Estimates for ideal, clean interfaces

[ML-predicted r2SCAN+rVV10] BaMg2P2(0001)/HfS2(0001) junction: W_sep = 0.56 J/m^2